Calculated results with some random noise added

approximate HSE06 hybrid DFT gives the germanium-vacancy pair (Ge(Al)–V(N)) in aluminum nitride (remark: Ge_Al–v_N(+4) may not be converged; at or just beyond a band edge in HSE06) an ε(4+/3+) − E_v of 0.37 eV.
approximate HSE06 hybrid DFT predicts that an oxygen divacancy (V(O)–V(O)) in rhombohedral lanthanum aluminate has an ε(4+/2+) − E_v of 3.47 eV.
approximate HSE06 hybrid DFT gives the silicon-vacancy pair (Si(Ga)–V(Zn)) in IGZO (space group P2/m, monoclinic) (long-range-ordered alloy) (remark: the host may rearrange around Si_Ga–v_Zn(+2); a lower state of Si_Ga–v_Zn(+2) may be missing) an ε(2+/-) − E_v of 0.71 eV.
approximate HSE06 hybrid DFT predicts that copper substituting for zinc in zinc oxide (remark: at or just beyond a band edge in HSE06) has an ε(0/-) − E_v of 2.4 eV.
approximate HSE06 hybrid DFT gives the germanium-yttrium pair (Ge(Al)–Y(Al)) in sapphire (alumina) (remark: Ge_Al–Y_Al(-3) may not be converged; some electrons of Ge_Al–Y_Al(-3) may be the host's own) an ε(-/3-) − E_v of 7.24 eV.
approximate HSE06 hybrid DFT gives B on Be's site next to Li on Be's site in wurtzite BeO (space group P63mc) (remark: some electrons of B_Be–Li_Be(-4) may be the host's own; B_Be–Li_Be(-4) may not be converged; B_Be–Li_Be(-6) can rearrange into a lower defect; some electrons of B_Be–Li_Be(-6) may be the host's own; B_Be–Li_Be(-6) may not be converged) an E_c − ε(4-/6-) of -0.05 eV.
approximate HSE06 hybrid DFT predicts that the calcium-indium pair (Ca(Hf)–In(Hf)) in monoclinic hafnium oxide (space group P2_1/c, monoclinic) (remark: the host may rearrange around Ca_Hf–In_Hf(0); the host may rearrange around Ca_Hf–In_Hf(-1)) has an ε(0/-) − E_v of 0.24 eV.
approximate HSE06 hybrid DFT predicts that the manganese-zinc pair (Mn(Ga)–Zn(Ga)) in gallium nitride has an E_bind for E_F at the CBM (isolated defects minus complex) of -0.56 eV.
approximate HSE06 hybrid DFT predicts that the magnesium-vacancy pair (Mg(B)–V(B)) in c-boron nitride (remark: Mg_B–v_B can rearrange into a lower defect) has an E_bind for (Mg(B)–V(B)) (q = -1) from Mg(B) (q = -1) + V(B) (q = 0) (isolated defects minus complex) of -0.17 eV.
approximate HSE06 hybrid DFT predicts that C on O's site next to Hf on Si's site in alpha-quartz SiO2 (space group P3221) has an E_bind for E_F at midgap (isolated defects minus complex) of -0.3 eV.
approximate HSE06 hybrid DFT predicts that F on S's site next to P on S's site in 2H-MoS2 (space group P63/mmc) has an E_bind for (F(S)–P(S)) (q = 0) from F(S) (q = +1) + P(S) (q = -1) (isolated defects minus complex) of 0.75 eV.
approximate r2SCAN meta-GGA gives magnesium diffusing interstitially in germanium dioxide (space group P4_2/mnm, tetragonal) (rutile, 2+ charge state) a migration energy along [0 0 1] of 0.71 eV.
approximate r2SCAN meta-GGA gives migration of the Ru(Nb)–V(Nb) pair in niobium a migration energy (E_m) for three-dimensional transport of 1.75 eV.
approximate HSE06 hybrid DFT gives the arsenic-sulfur pair (As(C)–S(C)) in carbon (space group Fd-3m, cubic) (remark: As_C–S_C(0) has rearranged away from the named sites; the host may rearrange around As_C–S_C(0); As_C–S_C(-1) has rearranged away from the named sites; the host may rearrange around As_C–S_C(-1)) an ε(0/-) − E_v of 3.33 eV.
approximate HSE06 hybrid DFT predicts that a calcium–fluorine divacancy (V(Ca)–V(F)) in calcium fluoride (space group Fm-3m, cubic) (remark: the host may rearrange around v_Ca–v_F(+2); a lower state of v_Ca–v_F(+2) may be missing; the host may rearrange around v_Ca–v_F(+1)) has an ε(2+/+) − E_v of 0.2 eV.
approximate HSE06 hybrid DFT gives Mg on Cu's site next to interstitial H in Cu2O (space group Pn-3m) (remark: the host may rearrange around Mg_Cu–H_i(+1)) an E_bind for (Mg(Cu)–H(i)) (q = +1) from Mg(Cu) (q = +1) + H(i) (q = 0) (isolated defects minus complex) of 0.34 eV.